Estimates only: a machine-learned model predicted what each named method would give, and no value below is a calculation or measurement. Some random noise has been added.

The ML-HSE06 hybrid DFT number for the binding energy of the added interstitial of a vacancy decorated with four As on adjacent substitutional sites in Si after capturing an interstitial Pd atom (remark: all defects neutral) is 2.0 eV.
Turning to W on Hf's site next to interstitial Ni in HfSiO4 (I41/amd), the ML-HSE06 hybrid DFT pair binding energy (positive if bound) for neutral pair from neutral constituents amounts to 5.2 eV.
This section concerns Cu(111) on rutile-structured MgF2(100) with 13.1 atoms of S per square nanometre trapped beneath the film (remark: not checked against measurements), whose relaxed film-substrate work of separation in ML-r2SCAN meta-GGA is 0.1 J m-2.
The complex binding energy (neutral defects, positive if bound) for Br on As's site next to interstitial Zn in zinc-blende AlAs (F-43m), according to ML-HSE06 hybrid DFT, is about 0.8 eV.
The ML-HSE06 hybrid DFT functional places the binding energy of the complex for neutral defects (energy released on pairing) for Fe on a lattice site complexed with Cu on a lattice site in silicon at 0.8 eV.
In the case of interstitial Mo at the La/SiGe(110) interface (remark: an idealized interface), the segregation energy (dopant energy at the best interface site minus that inside the semiconductor) from ML-r2SCAN meta-GGA is -1.4 eV.
In the case of Hf on a lattice site complexed with F in an interstitial position in diamond cubic silicon, the binding energy (positive if they attract) (between neutral defects) from ML-HSE06 hybrid DFT is 1.41 eV.
The predicted binding energy of the complex for neutral defects (positive = bound) for Pt on Si's site next to interstitial Pt in 3C-SiC (F-43m), using ML-HSE06 hybrid DFT, is about 3.1 eV.
The impurity-modified work of separation obtained with ML-r2SCAN meta-GGA for In(101) on TiSi-ended Mn5Si3-structured Ti5Si3(10-11) with N at 1.42 monolayer coverage trapped beneath the film (remark: not checked against measurements) is 0.61 J m-2.
If ML-HSE06 hybrid DFT is used for the bromine–titanium complex (Br$_\text{O}$–Ti$_\text{i}$) in hafnon (HfSiO$_{4}$), the resulting binding energy (positive if they attract) (between neutral defects) is -0.42 eV.
Modelling Li on Ge's site next to interstitial Fe in zinc-blende SiGe (F-43m, an ordered alloy) with ML-HSE06 hybrid DFT, one finds that the binding energy of the complex for neutral defects (> 0 is attractive) is 3.7 eV.
Within ML-HSE06 hybrid DFT, the binding energy (positive if they attract) (between neutral defects) for the N-N pair (NO–NO) in theta-Al$_{2}$O$_{3}$ comes to 0.22 eV.
Modelling the zinc interstitial paired with the silver interstitial in anatase titanium dioxide with ML-HSE06 hybrid DFT, one finds that the binding energy (positive if they attract) (between neutral defects) is about 0.2 eV.
